At the ML-r2SCAN level, AgAsS2 (#15) shows a high-frequency relative permittivity of 7.57.

At the ML-HSE06, on the structure from r2SCAN+U level, InVO3 (Pnma) shows a high-frequency relative permittivity of 5.32.

At the ML-r2SCAN level, Na2LiCa3IO8 (#166) shows an ε_∞ (r2SCAN) of 3.10.

According to ML-r2SCAN and HSE06, CsCrP2S7 (#5) has a high-frequency relative permittivity of 4.42.

At the ML-r2SCAN level, Cs4LaAl3Sb4O14 (#44) shows a high-frequency relative permittivity of 3.24.

According to ML-HSE06, Tl2Mg2(TeO4)3 (P213) has a high-frequency relative permittivity of 3.61.

At the ML-HSE06 level, ordered Ba0.5Ca0.5Al2GeS6 (#1) shows a high-frequency relative permittivity of 4.60.

At the ML-r2SCAN and r2SCAN+rVV10 level, K2ZnBr4 (P21) shows a high-frequency relative permittivity of 2.82.